# Predictions of a model fitted to DFT for known or invented materials

BaCoV<sub>2</sub>O<sub>8</sub> (barium cobalt vanadium oxide) (P-1) was studied in ML-HSE06, where its predicted band gap equals 2.60 eV. Within ML-HSE06, Zn<sub>3</sub>SbON<sub>3</sub> (Cm) is found to have a predicted band gap of 1.50 eV. Nd8SnSi7O28 (No. 1) was studied in ML-HSE06 (remark: 4f levels left out), where its predicted band gap equals 5.78 eV. Within ML-HSE06, Mg6MnNbO9 (Cmcm) is found to have a predicted band gap of 1.79 eV. Within ML-HSE06, Tb<sub>7</sub>VI<sub>12</sub> (terbium vanadium iodide) (R-3) (remark: 4f levels left out) is found to have a predicted band gap of 0.49 eV. Mg<sub>4</sub>Tb<sub>7</sub>N<sub>12</sub> (magnesium terbium nitride) (C2) was studied in ML-HSE06 (remark: 4f levels left out), where its predicted band gap equals 0.71 eV. C12H12NaO12Yb (C2221) was studied in ML-HSE06, where its predicted band gap equals 3.52 eV. Al<sub>2</sub>Na<sub>2</sub>SeS<sub>3</sub> (C2) was studied in ML-HSE06, where its predicted band gap equals 4.35 eV. CsMgRhF<sub>6</sub> (cesium magnesium rhodium fluoride) (Imma) was studied in ML-HSE06, where its predicted band gap equals 3.60 eV. C15H19IN2O4S2 (P1) was studied in ML-HSE06, where its predicted band gap equals 4.23 eV. Within ML-HSE06, Al9BiSb6Te15 (Amm2) is found to have a predicted band gap of 0.89 eV. C<sub>21</sub>H<sub>14</sub>BrNO (P-1) was studied in ML-HSE06, where its predicted band gap equals 3.08 eV. Within ML-HSE06, IrGaZn<sub>2</sub>V<sub>3</sub>Zr<sub>2</sub> (P6<sub>3</sub>/mmc) is found to have a predicted band gap of 0.00 eV. Within ML-HSE06, BaAlPdAs<sub>2</sub> (barium aluminum palladium arsenide) (I-4m2) is found to have a predicted band gap of 0.00 eV. CF4 (C2/c) was studied in ML-HSE06, where its predicted band gap equals 10.37 eV. Within ML-HSE06, Cs<sub>4</sub>Sc<sub>3</sub>NpS<sub>8</sub> (cesium scandium neptunium sulfide) (R-3m) is found to have a predicted band gap of 1.33 eV.